Learned estimates of DFT results (not simulated directly).

According to ML-HSE06 hybrid DFT, monoclinic B2Mo3O12 in No. 15 has an electronic permittivity of 3.63.